# Values estimated by a neural network

ML-r2SCAN meta-GGA run on Ba4Gd2RuSbO12 (C2/m), neutral Gd vacancy, gadolinium chemical potential at its upper limit finished: formation energy E_f = 11.98 eV